Estimated by a model fitted to DFT

{"formula": "monoclinic HfO2", "sg": "P21/c", "case": "N on O's site next to interstitial Ni", "xc": "estimated HSE06 hybrid DFT", "remark": "shallow levels aren't counted", "transition level above valence band (-1/-2) [eV]": 5.63}